Output of a DFT surrogate for possibly hypothetical materials:

Within an ML model of a learned potential, melt-quenched amorphous Se49As24Ga15Si12 is found to have a density of 4.08 g/cm³.
Within an ML model of a learned potential, melt-quenched amorphous MgO-Ga2O3 (molar ratio 77.3:22.7) is found to have a density of 3.52 g/cm³.
Within an ML model of a learned potential, melt-quenched amorphous Se38As31Si22Ge9 is found to have a density of 3.76 g/cm³.
melt-quenched amorphous SiO2-MgO-Sc2O3 (molar ratio 51.8:44.6:3.6) was studied in an ML model of a learned potential, where its density equals 2.66 g/cm³.
melt-quenched amorphous S56Si28Sb16 was studied in an ML model of a learned potential, where its density equals 2.35 g/cm³.
Within an ML model of a learned potential, amorphous Al43La32Sc14S11 oxide is found to have a density of 4.36 g/cm³.
melt-quenched amorphous SiO2-Y2O3-Al2O3 (molar ratio 62.1:29.7:8.3) was studied in an ML model of a learned potential, where its density equals 3.70 g/cm³.
melt-quenched amorphous S43Sb32Te25 was studied in an ML model of a learned potential, where its density equals 4.76 g/cm³.